Machine-learning estimates, not calculations

{"formula": "ThRh3(100) [Pm-3m] with a NbO(110) [Pm-3m] overlayer", "xc": "ML-predicted r²SCAN+rVV10", "work of separation per unit area [J/m²]": 3.69}
{"formula": "BaAgSb(0001) [P6_3/mmc] with an YPd3(111) [Pm-3m] overlayer", "xc": "ML-predicted r²SCAN+rVV10", "remark": "this method failed a lab check: work of separation", "work of separation per unit area [J/m²]": 0.85}
{"formula": "BaI2(101) [Pnma] with a Cr(100) [Im-3m] overlayer", "xc": "ML-predicted r²SCAN+rVV10", "remark": "this method failed a lab check: work of separation", "work of separation per unit area [J/m²]": 0.44}
{"formula": "ZrTe3(001) [P2_1/m] with a Gd2BiO2(001) [I4/mmm] overlayer", "xc": "ML-predicted r²SCAN+rVV10", "work of separation per unit area [J/m²]": 2.13}
{"formula": "LaSb(100) [Fm-3m] with a LaPd3(100) [Pm-3m] overlayer", "xc": "ML-predicted r²SCAN+rVV10", "work of separation per unit area [J/m²]": 2.27}
{"formula": "Sb2S3(100) [Pnma] with an YGe3(010) [Cmcm] overlayer", "xc": "ML-predicted r²SCAN+rVV10", "remark": "this method failed a lab check: work of separation", "work of separation per unit area [J/m²]": 1.95}
{"formula": "Zr2Ni(101) [I4/mcm] with a ZrSi2(010) [Cmcm] overlayer", "xc": "ML-predicted r²SCAN+rVV10", "work of separation per unit area [J/m²]": 4.15}
{"formula": "Ag(111) [Fm-3m] with a Pd7Se4(010) [P2_12_12] overlayer", "xc": "ML-predicted r²SCAN+rVV10", "work of separation per unit area [J/m²]": 1.8}
{"formula": "HfH2(101) [I4/mmm] with an AuSn4(001) [Ccce] overlayer", "xc": "ML-predicted r²SCAN+rVV10", "work of separation per unit area [J/m²]": 1.36}
{"formula": "Mg2Si(111) [Fm-3m] with a TiIr3(110) [Pm-3m] overlayer", "xc": "ML-predicted r²SCAN+rVV10", "remark": "this method failed a lab check: work of separation", "work of separation per unit area [J/m²]": 3.82}
{"formula": "InOF(011) [Fddd] with a Ru(0001) [P6_3/mmc] overlayer", "xc": "ML-predicted r²SCAN+rVV10", "remark": "this method failed a lab check: work of separation", "work of separation per unit area [J/m²]": 1.38}
{"formula": "PtSn(10-10) [P6_3/mmc] with a Tl(10-11) [P6_3/mmc] overlayer", "xc": "ML-predicted r²SCAN+rVV10", "work of separation per unit area [J/m²]": 1.33}
{"formula": "Fe3O4(100) [Fd-3m] with a Be(0001) [P6_3/mmc] overlayer", "xc": "ML-predicted r²SCAN+rVV10", "work of separation per unit area [J/m²]": 2.08}
{"formula": "SnSe(100) [Pnma] with a Pd(111) [Fm-3m] overlayer", "xc": "ML-predicted r²SCAN+rVV10", "remark": "this method failed a lab check: work of separation", "work of separation per unit area [J/m²]": 1.8}
{"formula": "P63mc InN(10-10) on Fm-3m MgO(100)", "xc": "ML-predicted r²SCAN+rVV10", "work of separation per unit area [J/m²]": 1.16}
{"formula": "P-3m1 Mg3Sb2(10-11) on P63/mmc Li3As(10-11)", "xc": "ML-predicted r²SCAN+rVV10", "work of separation per unit area [J/m²]": 1.14}